Formula, Symmetry, Case, Functional, ΔEf [eV]
monoclinic Ta₂Zr₂₄O₅₃, "C2, no. 5", "neutral V_O, O-rich", ML-r²SCAN+U, 5.4
cubic Pt₃Mn, "Pm-3m, no. 221", "neutral V_Pt, Pt-rich", ML-r²SCAN, 1.8
tetragonal Au₂Mn, "I4/mmm, no. 139", "neutral V_Mn, Mn-rich", ML-r²SCAN, 1.5
rhombohedral Ge₃Ru₂Te₃, "R-3, no. 148", "neutral V_Te, Te-rich", ML-r²SCAN, 3.6
rhombohedral Y₄ZrN₅, "R-3m, no. 166", "neutral V_N, N-rich", ML-r²SCAN, 4.1
Zr10Nb5N14, P3, "neutral N vacancy, N-rich", ML-r²SCAN, 1.8
RaSr3Ti4O12, P4/mmm, "neutral O vacancy, O-rich", ML-r²SCAN, 4.8
monoclinic Cu₄Pt₂Sr₃, "C2/m, no. 12", "neutral V_Sr, Sr-rich", ML-r²SCAN, 2.8
SrTeO3, P21/m, "neutral O vacancy, O-rich", ML-r²SCAN, 2.9
zircon-type hafnium(IV) silicate, -, "neutral V_O, O-rich", ML-r²SCAN, 6.2
orthorhombic CaGa₂S₄ (calcium gallium sulfide), "Cccm, no. 66", "neutral V_Ga, Ga-rich", ML-r²SCAN, 4.9
tetragonal ordered Mg₀.₂₅Cd₀.₇₅Te, "I-42m, no. 121", "neutral V_Cd, Cd-rich", ML-r²SCAN+rVV10, 3.1
Rb3Y3Mg2NpTe3S8, P-1, "neutral S vacancy, S-rich", ML-r²SCAN, 2.8
hexagonal ZnSrGe, "P6₃/mmc, no. 194", "neutral V_Sr, Sr-rich", ML-r²SCAN, 3.1
rhombohedral Tb₁₀Mg₆Ni₉, "R3m, no. 160", "neutral V_Ni, Ni-rich", ML-r²SCAN, 0.5
monoclinic Ta₃ScN₆, "P2₁/m, no. 11", "neutral V_Ta, Ta-rich", ML-r²SCAN, 7.7